# Values estimated by a neural network

ErCO4N (C2/m), S_N; ML-r2SCAN with HSE06 band edges (remark: further charges may be stable; 4f levels left out); transition level above valence band (0/-1): 3.2 eV
Cd2ZnS3 (Cc), v_Cd; ML-HSE (remark: further charges may be stable); transition level above valence band (0/-1): 1.0 eV
CdZn4O5 (I-4m2), Li_Cd; ML-DD-RSH-CAM (remark: further charges may be stable); transition level above valence band (0/-1): 1.1 eV
MgSe (Fm-3m), Br_Se; ML-DD-RSH-CAM (remark: further charges may be stable); transition level above valence band (0/-1): 3.4 eV
CdZrNb2O8 (P2), Ti on Nb's site; ML-r2SCAN with HSE06 band edges (remark: further charges may be stable); transition level above valence band (0/-1): 1.1 eV
MgBeSi2Sb4 (I-4), Co_Si; ML-HSE (remark: further charges may be stable); transition level above valence band (0/-1): 0.3 eV
RbCu2VS4 (Ama2), N_S; ML-DD-RSH-CAM (remark: further charges may be stable); transition level above valence band (0/-1): 1.4 eV
SrLuCuSe3 (Cmcm), Lu vacancy; ML-HSE (remark: further charges may be stable); transition level above valence band (0/-1): 0.1 eV
LaZnPO (P4/nmm), N_O; ML-r2SCAN with HSE06 band edges (remark: further charges may be stable); transition level above valence band (0/-1): 0.0 eV
C12H12N2 (P-1), P_C; ML-HSE (remark: further charges may be stable); transition level above valence band (0/-1): 2.5 eV
BaSr2GaO4F (I4/mcm), Cu_Ga; ML-r2SCAN with HSE06 band edges (remark: further charges may be stable); transition level above valence band (0/-1): 2.7 eV
CsAuF4 (Immm), F_i; ML-HSE (remark: further charges may be stable); transition level above valence band (0/-1): 1.9 eV